{"formula": "iron-silicon-boron amorphous alloy (87 at.% Fe, 3 at.% Si and 10 at.% B)", "xc": "ML-DFT-r2SCAN", "remark": "a learned potential made the glass", "gravimetric density [g/cm3]": 7.40}
{"formula": "a-(Te0.53Zr0.47)O2", "xc": "ML-r2SCAN+rVV10", "remark": "a learned potential made the glass", "gravimetric density [g/cm3]": 5.29}
{"formula": "amorphous indium-germanium-tellurium (14 at.% In, 59 at.% Ge and 27 at.% Te)", "xc": "ML-r2SCAN+rVV10", "remark": "a learned potential made the glass", "gravimetric density [g/cm3]": 5.65}
{"formula": "amorphous Si62Sr29Co9 oxide", "xc": "ML-r2SCAN+rVV10", "remark": "a learned potential made the glass", "gravimetric density [g/cm3]": 3.26}